Surrogate-model predictions (not first-principles results).

| compound | symmetry | system | functional | result |
|---|---|---|---|---|
| RaAg$_2$GeSe$_4$ | I-42m, No. 121 | temperature: 300 | ML-DFT-r2SCAN | κ$_L$ (avg., isotopically pure, 300 K, r2SCAN-BTE) 0.59 W m-1 K-1 |
| AlGa$_3$N$_4$ | P-43m, No. 215 | 300 K | ML-DFT-r2SCAN | isotope-pure lattice thermal conductivity (LTC) 153 W m-1 K-1 |
| Be3Al8CdSe16 | I-4 | at 300 K | ML-r2SCAN+rVV10 | isotope-pure lattice thermal conductivity (LTC) 6.9 W m-1 K-1 |
| Ba$_2$Sr$_4$Ho$_3$Nb$_3$O$_{18}$ | I4/m, No. 87 | 300 K | ML-DFT-r2SCAN | isotope-pure lattice thermal conductivity (LTC) 1.91 W m-1 K-1 |
| Li$_{20}$Gd$_3$BO$_{16}$ | P2$_1$/c, No. 14 | 300 K | ML-DFT-r2SCAN | isotope-pure lattice thermal conductivity (LTC) 2.50 W m-1 K-1 |
| Al$_2$GeO$_5$ | C2/c, No. 15 | 300 K | ML-DFT-r2SCAN | isotope-pure lattice thermal conductivity (LTC) 19.5 W m-1 K-1 |
| CuTaO$_3$ | P-1, No. 2 | 300 K | ML-DFT-r2SCAN | isotope-pure lattice thermal conductivity (LTC) 2.78 W m-1 K-1 |
| In15WSe16S8 | Cm | at 300 K | ML-r2SCAN+rVV10 | isotope-pure lattice thermal conductivity (LTC) 0.90 W m-1 K-1 |
| Ca$_3$MgNp$_2$N$_6$ | C2/m, No. 12 | - | ML-DFT-r2SCAN | κ$_L$ (avg., isotopically pure, 300 K, r2SCAN-BTE) 6.4 W m-1 K-1 |
| Y$_2$SiO$_5$ | C2/c, No. 15 | 300 K | ML-DFT-r2SCAN | isotope-pure lattice thermal conductivity (LTC) 3.5 W m-1 K-1 |
| Rb$_2$ScNpO$_6$ | Fm-3m, No. 225 | 300 K | ML-DFT-r2SCAN | isotope-pure lattice thermal conductivity (LTC) 6.6 W m-1 K-1 |
| Sr$_2$NI | R-3m, No. 166 | 300 K | ML-DFT-r2SCAN | isotope-pure lattice thermal conductivity (LTC) 3.19 W m-1 K-1 |